Estimated by a model fitted to DFT

formula; symmetry; case; method; remark; result
c-Si; -; Mg–Mn complex (Mg_Si–Mn_i); ML-HSE; -; binding energy (positive if they attract) (between neutral defects) 2.61 eV
θ-Al2O3; -; C–Ge complex (C_O–Ge_Al); ML-HSE; -; binding energy (positive if they attract) (C_O(-2) + Ge_Al(+1) → C_O–Ge_Al(-1)) 2.68 eV
4H-SiC; P6_3mc; Co–N complex (Co_i–N_i); ML-predicted HSE; -; binding energy (positive if they attract) (between neutral defects) 2.37 eV
zinc-blende CdTe; F-43m; diffusion of interstitial N, neutral charge state; ML-estimated r²SCAN; -; migration barrier 0.83 eV
hexagonal BN; -; Re–W complex (Re_B–W_B); ML-HSE; -; binding energy (positive if they attract) (Fermi level at mid-gap) 0.82 eV
fluorite-type CaF2; Fm-3m; diffusion of interstitial Be, 2+ charge state; estimated HSE; -; migration barrier 1.36 eV
β-Si3N4; P63/m; Hf on Si's site next to a vacancy of Si; ML-estimated HSE; shallow levels aren't counted; transition level below conduction band (-3/-4) 2.51 eV
wurtzite ZnO; -; Nb–Na complex (Nb_Zn–Na_i); estimated HSE; -; binding energy (positive if they attract) (Nb_Zn(+1) + Na_i(+1) → Nb_Zn–Na_i(+2)) -0.46 eV